These calculated values have been blurred a little, so none is exact

When C_Si-C_Si in β-SiC is calculated with approximate DFT-HSE06, the transition level above valence band (+2/+1) is 0.29 eV.